Approximate values: calculated results with some random noise added.

The predicted valence band offset (Dy2O3 relative to MgCN2) for the Ia-3 Dy2O3(110)/R-3m MgCN2(11-20) heterojunction (remark: 4f levels left out), using approximate r²SCAN+rVV10 with HSE06 band edges, is -0.5 eV.
For a Ga monovacancy paired with a H interstitial defect in 3C-gallium monophosphide (remark: v_Ga can rearrange into a lower defect), the approximate HSE06 association energy (neutral defects, positive means attraction) is 3.2 eV.
Entry for vacancy-assisted diffusion of substitutional S on O sites in aluminum(III) oxide (#12, θ-phase, net charge 0) (remark: At the highest saddle the closed shell isn't the lowest electronic state): approximate HSE06 highest transition-state energy among solute hops = about 4.2 eV.
Based on approximate HSE06, the association energy (neutral defects, positive means attraction) for a C-on-As substitution paired with a Cu-on-Ga substitution in zinc-blende gallium monoarsenide (#216) (remark: C_As–Cu_Ga(0) may not be converged) is estimated at -0.6 eV.
The value we adopt for the approximate r2SCAN (2+/+) double donor level above the valence band of a C-on-O substitution paired with a Ca-on-Hf substitution in monoclinic hafnium(IV) oxide (#14) (remark: the host may rearrange around C_O–Ca_Hf(+1)) is 2.24 eV.
We report the approximate HSE06 + SOC energy of segregation from the bulk for aluminum replacing silicon at site 4 (surrounded by 1 Ti and 4 Si) in atomic plane 3 of sample 1 of an amorphous Ti0.50Si0.50 contact on silicon as -1.6 eV.
For Si0.5Ge0.5 on (110) Si with Al substitution for either Ge or Si at the interface (1.19×10¹⁴/cm²) (remark: the alloy is an ordered stand-in), the approximate r2SCAN bulk-to-interface segregation energy ΔE_seg (Si0.5Ge0.5 bulk reference) is about 0.01 eV.
According to approximate HSE06, the association energy (neutral defects, positive means attraction) for a Ge-on-In substitution paired with a Ge-on-In substitution in bixbyite diindium trioxide (#206) equals -0.58 eV.
Approximate r²SCAN+rVV10 predicts the ideal work of separation (unrelaxed) for the Sn(100)–monolayer ZrNCl interface to be 0.5 J m-2.
Our approximate HSE06 estimate of the energy of partitioning from GaAs into In0.5Ga0.5P for In0.5Ga0.5P on GaAs(001) with H incorporated interstitially at the interface (1.56×10¹⁴/cm²) is -0.30 eV.
